Properties predicted by machine learning for real and hypothetical materials (not first-principles results)

## V₁₅GaAl₄ (P4/mmm)
ML-r2SCAN results
magnetization: 0.031 T

## Bi₂B₂C₃O₁₂ (Cm)
ML-r2SCAN shifted to the HSE06 gap + SOC results
reciprocal dispersive power: 26.6